Predictions of a model fitted to DFT for known or invented materials (not first-principles results).

With ML-r²SCAN+rVV10, we obtain for Nb(110)/TaC(001) (remark: this method failed a lab check) an interface separation energy of 3.67 J/m^2.
With ML-r²SCAN, we obtain for In2BiNi (I-42d, no. 122) a shear modulus of 20.4 GPa.
With ML-r²SCAN+rVV10, we obtain for NaBi2F12(0 0 1) surface (P-1, no. 2) (from the bulk band edges) an ionization potential of 10.56 eV.
With ML-r²SCAN, we obtain for Al and La on each other's sites in LaAlO3 (Pnma) (charge: 0) a swap energy ΔE_swap for two nearby atoms of 7.72 eV.
With ML-HSE06+SOC, we obtain for In0.375Ga0.625As/AlAs0.4375Sb0.5625 on InP(001) (remark: this method failed a lab check) a VBO (first layer relative to the second layer) of 0.02 eV.
With ML-r²SCAN, we obtain for FeZn2 (I4/mmm, no. 139) a direction-averaged coefficient of linear thermal expansion (CLTE) at 300 K of 17.7 10⁻⁶/K.
With ML-r²SCAN, we obtain for K7SrAl8O15N(0 1 -1) surface (P-1, no. 2) an ionization potential of 2.93 eV.
Calculations on NiAl(110)/zinc blende-type BN(110) with ML-r²SCAN+rVV10 with HSE06 band edges yield a φBn of 2.86 eV.
With ML-r²SCAN+rVV10, we obtain for double-layer IrSe3 (remark: this method failed a lab check) a separation energy per unit area of 0.565 J/m^2.
With ML-r²SCAN+rVV10 with HSE06 band edges, we obtain for I on Se's site in BaAgScSe3 (P21/m) (in the growth that favours it most) (remark: further charges may be stable) a formation energy with the Fermi level at midgap of 1.28 eV.
With ML-r²SCAN and r²SCAN+rVV10, we obtain for Na3La2YS6 (P-1) an ε(0) of 13.7.
Calculations on TaNbMnOs(2 1 1) surface (F-43m, no. 216) with ML-r²SCAN yield a specific surface energy of 2.74 J/m^2.
Calculations on ScAg5Zn6(0 1 0) surface (Immm, no. 71) with ML-r²SCAN yield a fluorine adsorption energy calculated with the r²SCAN functional of -1.50 eV.
Calculations on the (101) surface of Mg2Hg2TeO3 (C2) (from the bulk band edges) with ML-HSE yield an ionization potential of 5.95 eV.
Calculations on NaCd2BiHf2S8 (P2221) with ML-r²SCAN+rVV10 yield a formation energy per atom of -1.23 eV atom⁻¹.
Calculations on an O-site vacancy in CuGeO3 (R-3, no. 148) (in the growth that favours it most) with ML-r²SCAN with HSE06 band edges (remark: further charges may be stable) yield a formation energy with the Fermi level at midgap of 1.42 eV.
Calculations on Li2BeCl4 (P-3m1, no. 164) with ML-r²SCAN (remark: without LO-TO splitting) yield a highest Γ-point phonon frequency of 647 cm-1.
Calculations on Al4SnS7 (Pmn2_1, no. 31) with ML-r²SCAN yield a formation energy per atom of -1.12 eV atom⁻¹.
With ML-r²SCAN+D4, we obtain for Nb2Fe10Bi2Ir2Se3 (R-3m, no. 166) an incompressibility of 69 GPa.
With ML-r²SCAN+rVV10 with HSE06 band edges, we obtain for a P6_3/mmc PdTe(10-11) contact on Pmc2_1 ScAlN2(110) [wurtzite (10-10)] (remark: this method failed a lab check) a φBn of 2.45 eV.
With ML-r²SCAN, we obtain for ZrTaNi (Fmmm, no. 69) a formation energy per atom of -0.24 eV atom⁻¹.
Calculations on amorphous SiO2/HfO2 with a mixed-oxide dipole layer (50% Lu, 50% Nd) with ML-r²SCAN (remark: a learned potential made the glass; this method failed a lab check; the HfO2 is largely crystalline) yield a shift in threshold voltage of -0.416 V.
With ML-r²SCAN, we obtain for amorphous aluminum lanthanum hafnium oxynitride (Al0.42La0.33Hf0.25O1.415N0.14) (remark: a learned potential made the glass) a dielectric constant κ (static) of 17.2.
Calculations on PbO(1 1 3) surface (P4/nmm, no. 129) with ML-GGA-PBEsol yield an ionization potential of 4.44 eV.